# Properties predicted by machine learning for real and hypothetical materials

Calculations on Ti₆IrGe₂ (#189) with ML-r2SCAN yield a bulk modulus of 147 GPa. Calculations on rubidium tetrafluorozincate (#139) with ML-r2SCAN yield a bulk modulus of 47.3 GPa. With ML-r²SCAN+rVV10, we obtain for ordered SnSe₁.₅Te₀.₅ (#7) a bulk modulus of 30.0 GPa. Calculations on Sc₆SnP₂Se₃ (#6) with ML-r2SCAN yield a bulk modulus of 84 GPa. Calculations on ZrTa₃NbFe (#189) with ML-r2SCAN yield a bulk modulus of 170 GPa. With ML-r²SCAN+rVV10, we obtain for K₂Ga₄O₇ (#162) a bulk modulus of 143 GPa. With ML-r²SCAN+rVV10, we obtain for TaAl₂W₁₅Se₁₀ (#164) a bulk modulus of 68 GPa. With ML-r2SCAN, we obtain for Ta₃Ti₃ZnNi (#223) a bulk modulus of 161 GPa. Calculations on Al₂Cu₃Ag₁₀Sn (#123) with ML-r2SCAN yield a bulk modulus of 109 GPa. With ML-r2SCAN, we obtain for CaZnPbO4 (P-1) a bulk modulus of 103 GPa. Calculations on Sr2BeGe2O7 (Pm) with ML-r2SCAN yield a bulk modulus of 87 GPa. With ML-r2SCAN, we obtain for Au₄Ga₂Bi₃ (#12) a bulk modulus of 71 GPa.